crystal	space group	system	theory	remark	(1+/0) donor level above the valence band [eV]
P-copper(I) tetrathiomolybdate	-	vanadium on the copper site	ML-r2SCAN+rVV10 with HSE06 band edges	further charges may be stable	0.59
MoP4WSe8O8	P4/nmm	fluorine on the oxygen site	ML-r2SCAN with HSE06 band edges	further charges may be stable	0.85